ML-HSE gives the (001) surface of La2Ga2AgAs2F24 (P-1) (from the bulk band edges) an IP of 10.8 eV.
ML-PBEsol+U predicts that La2CoPtO6 (P1) has a high-frequency dielectric constant of 6.9.
ML-r²SCAN+rVV10 gives tetragonal BaS3(001)/orthorhombic NiB(010) (remark: this method failed a lab check) a separation work of 1.1 J m⁻².
ML-r²SCAN+D3 predicts that amorphous Sb50Si6Se28Te16 (remark: a learned potential made the glass) has an estimated band gap excluding tail states of 1.1 eV.
ML-r²SCAN+rVV10 with HSE06 band edges gives SiO2(100) (P4_12_12) on a tetragonal Bi2O2Te(103) substrate a valence band offset Ev(SiO2) − Ev(Bi2O2Te) of -3.6 eV.
ML-HSE gives Ag on Cd's site in Ag2CdGeS4 (I-4) (remark: further charges may be stable) a (0/-) acceptor level above the valence band of 0.4 eV.
ML-DD-RSH-CAM gives oxygen at the nitrogen position (O_N) in Ca2NF (Fd-3m) (remark: further charges may be stable) a (0/-) acceptor level above the valence band of 3.5 eV.
an ML model of a dielectric-dependent hybrid+SOC predicts that β-Al1.5In0.5O3/β-Al1.5Ga0.5O3 on β-Al0.75In0.5Ga0.75O3(001) (remark: this method failed a lab check) has a valence band offset Ev(β-Al1.5In0.5O3) − Ev(β-Al1.5Ga0.5O3) of 0.0 eV.
an ML model of a dielectric-dependent hybrid+SOC gives β-Al0.5In0.25Ga1.25O3/β-Al0.75Ga1.25O3 on β-Al1.25Ga0.75O3(001) (remark: this method failed a lab check) a valence band offset Ev(β-Al0.5In0.25Ga1.25O3) − Ev(β-Al0.75Ga1.25O3) of 0.2 eV.
ML-r²SCAN predicts that AsMnB (P-62m) has a shear modulus μ of 90 GPa.
ML-r²SCAN predicts that InAl3P4 (Pmn2_1) has a shear modulus μ of 46 GPa.
ML-r²SCAN predicts that CaLaRu2Ge2 (Pmma) has an estimated energy band gap of 0.0 eV.
ML-r²SCAN+rVV10 gives amorphous Zr83Fe17 oxynitride with 43% N (remark: a learned potential made the glass) a density of 5.6 g/cm³.
ML-HSE06+SOC gives the ZnxCd1−xSe (x = 0.4375)/Al0.0625Ga0.9375As0.6875Sb0.3125 heterojunction, coherently strained to (001)-oriented InP (remark: this method failed a lab check) a valence band offset Ev(Zn0.4375Cd0.5625Se) − Ev(Al0.0625Ga0.9375As0.6875Sb0.3125) of -1.2 eV.
ML-r²SCAN+rVV10 gives orthorhombic LaYO3(001)/monoclinic Al2O3(100) (remark: this method failed a lab check) a separation work of 1.3 J m⁻².
ML-r²SCAN+rVV10 predicts that the (010) surface of NbAsO5 (Pnma) has an IP of 8.7 eV.